# Approximate values from a learned model for real and hypothetical materials (not first-principles results)

When the rubidium strontium protactinium telluride Rb3Sr2PaTe6 in C2/m is calculated with ML-r2SCAN+rVV10 shifted to the HSE06 gap, the direct absorption coefficient at 589 nm is 0.0 per μm.
When CuLa3SiS7 in P6_3 is calculated with ML-r2SCAN shifted to the HSE06 gap, the direct absorption coefficient at 589 nm is 0.0 per μm.
We ran ML-r2SCAN shifted to the HSE06 gap on AlLi2BS4 in I-4 and found that its direct absorption coefficient at 589 nm is 0.0 per μm.
When the magnesium calcium molybdenum oxide Mg4CaMo3O12 in Immm is calculated with ML-r2SCAN+U shifted to the HSE06 gap, the direct absorption coefficient at 589 nm is 7.6 per μm.
We ran ML-r2SCAN shifted to the HSE06 gap on Bi2GeO5 in Pnma and found that its direct absorption coefficient at 589 nm is 0.0 per μm.
When Na2LaHgF6 in R3 is calculated with ML-r2SCAN shifted to the HSE06 gap, the direct absorption coefficient at 589 nm is 0.0 per μm.
We ran ML-r2SCAN+rVV10 shifted to the HSE06 gap on BiTeI in P3m1 and found that its direct absorption coefficient at 589 nm is 6.0 per μm.
When the manganese tin oxide Mn3SnO8 in I-4m2 is calculated with ML-r2SCAN+U+rVV10 shifted to the HSE06 gap, the direct absorption coefficient at 589 nm is 0.0 per μm.
When the lithium calcium titanium oxide Li2CaTi3O8 in P2_13 is calculated with ML-r2SCAN+U shifted to the HSE06 gap, the direct absorption coefficient at 589 nm is 0.0 per μm.
We ran ML-r2SCAN+rVV10 shifted to the HSE06 gap on C13H11ISeS in P3m1 and found that its direct absorption coefficient at 589 nm is 0.0 per μm.
When WMoSnTl2O11 in C2 is calculated with ML-r2SCAN shifted to the HSE06 gap, the direct absorption coefficient at 589 nm is 0.0 per μm.
When Ba2SiPo2O2 in P2_1/m is calculated with ML-r2SCAN shifted to the HSE06 gap with spin–orbit coupling, the direct absorption coefficient at 589 nm is 4.6 per μm.
When Ti2ON2 in P2_1/c is calculated with ML-r2SCAN shifted to the HSE06 gap, the direct absorption coefficient at 589 nm is 0.4 per μm.
When TiP2TeSe5 in Cc is calculated with ML-r2SCAN shifted to the HSE06 gap, the direct absorption coefficient at 589 nm is 20.1 per μm.
We ran ML-r2SCAN+rVV10 shifted to the HSE06 gap on MoBr2Cl2 in C2/m and found that its direct absorption coefficient at 589 nm is 9.6 per μm.
We ran ML-r2SCAN+rVV10 shifted to the HSE06 gap on Ra2TeF2 in I4/mmm and found that its direct absorption coefficient at 589 nm is 0.0 per μm.